Values estimated by a neural network for materials that may not exist (not first-principles results)

[ML-HSE06+SOC] In₀.₄₃₇₅Ga₀.₅₆₂₅As₀.₄₃₇₅Sb₀.₅₆₂₅/AlAs interface on a (001) InP substrate (remark: this method failed a lab check): valence band offset Ev(In₀.₄₃₇₅Ga₀.₅₆₂₅As₀.₄₃₇₅Sb₀.₅₆₂₅) − Ev(AlAs) = 1.05 eV
[ML-HSE06+SOC] Al₀.₆₂₅Ga₀.₃₇₅As₀.₁₂₅Sb₀.₈₇₅/In₀.₁₂₅Al₀.₆₈₇₅Ga₀.₁₈₇₅As₀.₄₃₇₅Sb₀.₅₆₂₅ interface on a (001) InAs substrate (remark: this method failed a lab check): valence band offset Ev(Al₀.₆₂₅Ga₀.₃₇₅As₀.₁₂₅Sb₀.₈₇₅) − Ev(In₀.₁₂₅Al₀.₆₈₇₅Ga₀.₁₈₇₅As₀.₄₃₇₅Sb₀.₅₆₂₅) = 0.16 eV
[ML-HSE06+SOC] CdTe/InₓAl₁₋ₓSb (x = 0.625) interface on a (001) GaSb substrate (remark: this method failed a lab check): valence band offset Ev(CdTe) − Ev(In₀.₆₂₅Al₀.₃₇₅Sb) = -0.57 eV
[ML-HSE06+SOC] AlAs₁₋ₓSbₓ (x = 0.9375)/AlSb interface on a (001) Zn₀.₀₆₂₅Mg₀.₉₃₇₅Se substrate (remark: this method failed a lab check): valence band offset Ev(AlAs₀.₀₆₂₅Sb₀.₉₃₇₅) − Ev(AlSb) = -0.04 eV
[ML-HSE06+SOC] Si₁₋ₓGeₓ (x = 0.59375)/Si₁₋ₓGeₓ (x = 0.21875) interface on a (001) Ge substrate (remark: this method failed a lab check): valence band offset Ev(Si₀.₄₀₆₂₅Ge₀.₅₉₃₇₅) − Ev(Si₀.₇₈₁₂₅Ge₀.₂₁₈₇₅) = 0.18 eV
[ML-HSE06+SOC] Cd₀.₂₅Mg₀.₇₅S₀.₀₆₂₅Se₀.₉₃₇₅/InP interface on a (001) InAs substrate (remark: this method failed a lab check): valence band offset Ev(Cd₀.₂₅Mg₀.₇₅S₀.₀₆₂₅Se₀.₉₃₇₅) − Ev(InP) = -1.07 eV
[ML-HSE06+SOC] Hg0.5625Zn0.4375S0.5Se0.5/Zn0.3125Mg0.6875S0.625Se0.375 on AlAs(001) (remark: this method failed a lab check): valence band offset Ev(Hg₀.₅₆₂₅Zn₀.₄₃₇₅S₀.₅Se₀.₅) − Ev(Zn₀.₃₁₂₅Mg₀.₆₈₇₅S₀.₆₂₅Se₀.₃₇₅) = 0.94 eV
[ML-HSE06+SOC] In0.4375Ga0.5625As/Zn0.125Mg0.875S0.9375Te0.0625 on GaAs(001) (remark: this method failed a lab check): valence band offset Ev(In₀.₄₃₇₅Ga₀.₅₆₂₅As) − Ev(Zn₀.₁₂₅Mg₀.₈₇₅S₀.₉₃₇₅Te₀.₀₆₂₅) = 1.86 eV
[ML-HSE06+SOC] GaAs/AlₓGa₁₋ₓAs (x = 0.625) interface on a (001) GaP substrate (remark: this method failed a lab check): valence band offset Ev(GaAs) − Ev(Al₀.₆₂₅Ga₀.₃₇₅As) = 0.38 eV
[ML-HSE06+SOC] GaAs₁₋ₓPₓ (x = 0.1875)/ZnS₁₋ₓTeₓ (x = 0.5) interface on a (001) AlP₀.₅Sb₀.₅ substrate (remark: this method failed a lab check): valence band offset Ev(GaAs₀.₈₁₂₅P₀.₁₈₇₅) − Ev(ZnS₀.₅Te₀.₅) = 0.51 eV
[ML-HSE06+SOC] In0.125Al0.625Ga0.25N/In0.1875Al0.4375Ga0.375N on ZnO(10−10) (remark: this method failed a lab check): valence band offset Ev(In₀.₁₂₅Al₀.₆₂₅Ga₀.₂₅N) − Ev(In₀.₁₈₇₅Al₀.₄₃₇₅Ga₀.₃₇₅N) = -0.18 eV
[ML-HSE06+SOC] GaAs/HgₓMg₁₋ₓS (x = 0.125) interface on a (001) GaAs substrate (remark: this method failed a lab check): valence band offset Ev(GaAs) − Ev(Hg₀.₁₂₅Mg₀.₈₇₅S) = 2.07 eV